Machine-learning estimates, not calculations

diamond cubic Si [Fd-3m], Bi occupying one Si site paired with the Cl_i defect at nearest-neighbour distance by ML-HSE06 => neutral-state association energy 0.58 eV